Surrogate-model predictions

* α-GaN, Ca on Ga's site next to Mo on Ga's site: estimated HSE06 energy lowering upon pairing, Ca_Ga(-1) + Mo_Ga(+1) → Ca_Ga–Mo_Ga(0) 0.66 eV
* 4H-SiC, C on Si's site next to Re on Si's site: ML-estimated HSE06 binding energy (positive if they attract) (C_Si(0) + Re_Si(-2) → C_Si–Re_Si(-2)) 0.42 eV
* monoclinic HfO2, C at a site normally held by Hf and F at an interstitial site on neighbouring sites: surrogate HSE06 reaction energy gain for C_Hf(-4) + F_i(-1) → C_Hf–F_i(-5) -0.16 eV
* ZnO, interstitial N atom with charge 0, wurtzite: ML-r2SCAN migration barrier 1.68 eV